## amorphous Si38Ge31Al26B5 oxide
ML-DFT-r2SCAN results
remark: a learned potential made the glass
static dielectric constant ε$_{0}$: 5.20

## amorphous B62Ga26P12 oxide
ML-DFT-r2SCAN results
remark: a learned potential made the glass
static dielectric constant ε$_{0}$: 4.96

## amorphous (SiO$_{2}$)$_{0.726}$(Al$_{2}$O$_{3}$)$_{0.204}$(Ta$_{2}$O$_{5}$)$_{0.07}$
ML-DFT-r2SCAN results
remark: a learned potential made the glass
static dielectric constant ε$_{0}$: 5.52

## amorphous (In$_{2}$O$_{3}$)$_{0.414}$(SnO$_{2}$)$_{0.496}$(Ga$_{2}$O$_{3}$)$_{0.09}$
ML-DFT-r2SCAN results
remark: a learned potential made the glass
static dielectric constant ε$_{0}$: 15.3

## melt-quenched amorphous hafnium niobium silicon oxide (Hf0.73Nb0.19Si0.08O2.095)
ML-DFT-r2SCAN results
remark: a learned potential made the glass
static dielectric constant ε$_{0}$: 18.2

## amorphous (HfO$_{2}$)$_{0.601}$(P$_{2}$O$_{5}$)$_{0.156}$(GeO$_{2}$)$_{0.243}$
ML-DFT-r2SCAN results
remark: a learned potential made the glass
static dielectric constant ε$_{0}$: 10.1

## amorphous Nb$_{0.53}$Hf$_{0.28}$Al$_{0.19}$O$_{1.632}$N$_{0.358}$
ML-DFT-r2SCAN results
remark: a learned potential made the glass
static dielectric constant ε$_{0}$: 21.6

## amorphous (TiO$_{2}$)$_{0.658}$(Ta$_{2}$O$_{5}$)$_{0.154}$(Al$_{2}$O$_{3}$)$_{0.128}$(B$_{2}$O$_{3}$)$_{0.06}$
ML-DFT-r2SCAN results
remark: a learned potential made the glass
static dielectric constant ε$_{0}$: 18.6

## amorphous (Ga$_{2}$O$_{3}$)$_{0.439}$(ZrO$_{2}$)$_{0.561}$
ML-DFT-r2SCAN results
remark: a learned potential made the glass
static dielectric constant ε$_{0}$: 15.7

## amorphous La$_{0.56}$Ge$_{0.33}$Mg$_{0.11}$O$_{1.131}$N$_{0.319}$
ML-DFT-r2SCAN results
remark: a learned potential made the glass
static dielectric constant ε$_{0}$: 20.1

## 87SiO2·10TiO2·3GeO2 glass
ML-DFT-r2SCAN results
remark: a learned potential made the glass
static dielectric constant ε$_{0}$: 4.29

## amorphous (Ga$_{2}$O$_{3}$)$_{0.609}$(Ta$_{2}$O$_{5}$)$_{0.173}$(TiO$_{2}$)$_{0.182}$(Al$_{2}$O$_{3}$)$_{0.036}$
ML-DFT-r2SCAN results
remark: a learned potential made the glass
static dielectric constant ε$_{0}$: 13.3

## amorphous Si$_{0.95}$Ti$_{0.05}$O$_{0.428}$N$_{1.048}$
ML-DFT-r2SCAN results
remark: a learned potential made the glass
static dielectric constant ε$_{0}$: 7.9

## amorphous (SnO$_{2}$)$_{0.349}$(Ga$_{2}$O$_{3}$)$_{0.163}$(ZnO)$_{0.267}$(SiO$_{2}$)$_{0.221}$
ML-DFT-r2SCAN results
remark: a learned potential made the glass
static dielectric constant ε$_{0}$: 11.2

## amorphous Ge$_{14}$As$_{45}$Se$_{41}$
ML-DFT-r2SCAN results
remark: a learned potential made the glass
static dielectric constant ε$_{0}$: 11.5

## amorphous Ga$_{0.52}$Hf$_{0.29}$La$_{0.19}$O$_{0.674}$N$_{0.647}$
ML-DFT-r2SCAN results
remark: a learned potential made the glass
static dielectric constant ε$_{0}$: 19.2

## amorphous Lu81Sn9Zn6Sb4 oxide
ML-DFT-r2SCAN results
remark: a learned potential made the glass
static dielectric constant ε$_{0}$: 15.6

## amorphous Ge56H44 at 1.923 g/cm³
ML-DFT-r2SCAN results
remark: a learned potential made the glass
static dielectric constant ε$_{0}$: 14.0

## amorphous (TiO$_{2}$)$_{0.53}$(SiO$_{2}$)$_{0.47}$
ML-DFT-r2SCAN results
remark: a learned potential made the glass
static dielectric constant ε$_{0}$: 10.1

## amorphous Y96Ca4 oxynitride with 32% N
ML-DFT-r2SCAN results
remark: a learned potential made the glass
static dielectric constant ε$_{0}$: 20.1

## amorphous In$_{23}$As$_{10}$Te$_{67}$
ML-DFT-r2SCAN results
remark: a learned potential made the glass
static dielectric constant ε$_{0}$: 26.8

## amorphous (Ta$_{2}$O$_{5}$)$_{0.413}$(TiO$_{2}$)$_{0.413}$(Al$_{2}$O$_{3}$)$_{0.175}$
ML-DFT-r2SCAN results
remark: a learned potential made the glass
static dielectric constant ε$_{0}$: 17.4

## amorphous Si$_{34}$N$_{37}$H$_{29}$ (at.%, mass density 2.553 g cm⁻³)
ML-DFT-r2SCAN results
remark: a learned potential made the glass
static dielectric constant ε$_{0}$: 7.21

## amorphous Si58Zr29Ti8Sr5 oxide
ML-DFT-r2SCAN results
remark: a learned potential made the glass
static dielectric constant ε$_{0}$: 8.5

## amorphous (ZrO$_{2}$)$_{0.441}$(WO$_{3}$)$_{0.429}$(Al$_{2}$O$_{3}$)$_{0.13}$
ML-DFT-r2SCAN results
remark: a learned potential made the glass
static dielectric constant ε$_{0}$: 12.9

## amorphous Al37As31Te32
ML-DFT-r2SCAN results
remark: a learned potential made the glass
static dielectric constant ε$_{0}$: 14.1

## amorphous Sn65Mg22Sb13 oxide
ML-DFT-r2SCAN results
remark: a learned potential made the glass
static dielectric constant ε$_{0}$: 13.9

## amorphous Co$_{27}$Sb$_{16}$Se$_{57}$
ML-DFT-r2SCAN results
remark: a learned potential made the glass
static dielectric constant ε$_{0}$: 19.8

## amorphous Zn53Sn21Al15Ga11 oxide
ML-DFT-r2SCAN results
remark: a learned potential made the glass
static dielectric constant ε$_{0}$: 12.8

## amorphous Bi40Ta37Zr15Ga8 oxide
ML-DFT-r2SCAN results
remark: a learned potential made the glass
static dielectric constant ε$_{0}$: 23.4

## amorphous (WO$_{3}$)$_{0.537}$(Al$_{2}$O$_{3}$)$_{0.22}$(TeO$_{2}$)$_{0.244}$
ML-DFT-r2SCAN results
remark: a learned potential made the glass
static dielectric constant ε$_{0}$: 9.3

## amorphous Ge$_{32}$As$_{38}$Se$_{30}$
ML-DFT-r2SCAN results
remark: a learned potential made the glass
static dielectric constant ε$_{0}$: 16.1